* monoclinic CuLi$_{2}$O$_{4}$Pt (P2/m), temperature: 300 K: ML-r²SCAN phonon frequency below which 50% of the heat is carried 82.0 1/cm
* TiGe2O6 (Cm), at 300 K: ML-r2SCAN+U phonon frequency below which 50% of the heat is carried 64.2 1/cm